# Neural-network predictions for materials that may not exist (not calculations)

At the ML model of the study of adsorption in HSE06 (starting from r2SCAN's structures) level, a (010)-oriented Pd₁₃Ni₃Cu₂CoNb surface (Pnma) shows an adsorption energy of N by HSE06 of 0.54 eV. At the ML-r2SCAN+U level, ReInMnO₇ (Immm) (temp. 300 K) shows an isotopically pure lattice thermal conductivity of 6.7 W/(m K).